Estimates for ideal, clean interfaces

Fmmm Rb2P3(001)/Fm-3m PbS(100) interface; ML-predicted r2SCAN+rVV10; work of separation: 0.26 J/m²